CrReB4 (Pmma) by ML-r2SCAN+rVV10 → bulk modulus K 317 GPa
Zn5Zr4 (I4/mmm) by ML-r²SCAN → E_f -0.23 eV/atom
crystalline WZr deposited on amorphous Al2O3 by ML-r²SCAN (remark: a learned potential made the glass) → work of separation with slabs frozen at the interface geometry 3.75 J m⁻²
Ba2CaZn3As3F3 (P4/nmm), (102) surface, from the bulk band edges by ML-HSE06 → E_vac − E_VBM 3.68 eV
Ca2GeI6 (P-31m) by ML-r2SCAN+rVV10 → hole effective mass 1.46 mₑ
NaBrF6 (C2/m) by ML-r2SCAN+rVV10 → estimated bandgap 3.87 eV
GaAlSb2 (R3m), O incorporated on the Sb sublattice (O_Sb), optimal growth conditions for forming the defect by ML-r2SCAN+rVV10 with HSE06 band edges (remark: further charges may be stable) → E_form (EF at midgap) 3.21 eV
HfAs2O7 (P21) by ML-r²SCAN (remark: without LO-TO splitting) → highest phonon wavenumber at q = 0 (without LO–TO splitting) 1034 cm-1
PbSnAt4 (P2/m) by ML-r2SCAN+rVV10 → bulk modulus K 16.0 GPa
VH2 on an InGaAs2(110) substrate by ML-r2SCAN with HSE06 band edges (remark: this method failed a lab check) → electron barrier height -0.23 eV
CdGeP2 (I-42d) by ML-HSEsol → electronic part of the relative permittivity (εel) 10.1
Na3YBi2S6 (C2/m) by ML-r²SCAN → bulk modulus K 46.2 GPa
LaCoSnO6 (P-31c) by ML-r²SCAN → total (electronic + ionic) dielectric constant 20.8
Fm-3m Co(110) on Pmn21 Cu2HgSiSe4(010) by ML-r2SCAN+rVV10 with HSE06 band edges (remark: this method failed a lab check) → electron barrier height 0.26 eV
K2NaTlBr4 (P-1) by ML-r2SCAN+rVV10 → estimated bandgap 3.93 eV
Mn2AuS3 (Ibam), (101) surface by ML-r2SCAN+rVV10 → surface energy 0.57 J m⁻²